| compound | symmetry | method | hydrostatic bulk modulus [GPa] |
|---|---|---|---|
| Tl4Si5O12 | C2/c | ML-r²SCAN+U | 25 |
| Ba3PN | R-3m, #166 | ML-r2SCAN | 33 |
| Fe2Ag6Te2PbS11 | I-42m | ML-r2SCAN | 51 |
| CH5CuN4As | Pnma, #62 | ML-r²SCAN+rVV10 | 22 |
| RhTc4Al4Ti7 | P-4m2, #115 | ML-r2SCAN | 176 |
| AgGa3O | P63/m, #176 | ML-r2SCAN | 66 |
| Ni9Mn7 | P-6m2, #187 | ML-r2SCAN | 159 |
| Mg4NiRh | I422 | ML-r2SCAN | 70 |
| Zr7Pt3 | Im-3m, #229 | ML-r2SCAN | 139 |
| Ta3V3Zn3CoNi2 | R-3m | ML-r2SCAN | 185 |
| SrGeF5 | C2/c, #15 | ML-r²SCAN+U | 44 |
| Na2SnMo3O8 | P63mc | ML-r²SCAN+U | 116 |
| Ag4Zn8La9Ca9 | P3m1, #156 | ML-r2SCAN | 35 |
| PrIr2Ge2 | P4/nmm | ML-r2SCAN | 167 |
| Fe4TaTi5 | P4/mmm, #123 | ML-r2SCAN | 188 |
| Sc6La2O | I4/mmm, #139 | ML-r2SCAN | 53 |